Rough figures, taken from calculations and perturbed at random.

This section concerns $\mathrm{F_{O}}$-$\mathrm{V_{Si}}$ in O$_{4}$SiZr (I4$_{1}$/amd) (remark: F_O–v_Si can rearrange into a lower defect), whose metastable double acceptor level (-1/-2) above E$_{v}$ in approximate HSE is about 2.22 eV.
For Cu in an interfacial interstitial site of the Ge-on-Si(111) heterostructure (areal density 1.95 × 10¹⁴ cm⁻²) (remark: another sort of site lies lower), the approximate HSE E$_{seg}$ (from bulk Si) is about 0.05 eV.
For Sn on Ga's site next to Zn on Ga's site in zinc-blende GaAs (F-43m), the pairing energy (neutral defects, positive means attraction) expected from approximate HSE is 1.20 eV.
In the approximate r²SCAN description of $\mathrm{C_{O}}$-$\mathrm{Li_{i}}$ in monoclinic Ga$_{2}$O$_{3}$, the metastable acceptor level (0/-1) above E$_{v}$ is about 2.21 eV.
For reference, the approximate HSE metastable double donor level (+2/+1) above E$_{v}$ for Sn on Ga's site next to interstitial H in wurtzite GaN (P63mc) is about 2.76 eV.
For the Ga-for-Ge substitution at plane 4, site 4 (2 Ge + 2 Si coordination) in a-Ti$_{0.50}$(Si,Ge)0.50-on-Si$_{0.5}$Ge$_{0.5}$ contact sample 1, approximate r2SCAN (VASP, relaxed) gives the electron barrier height shift as about 0.84 eV.
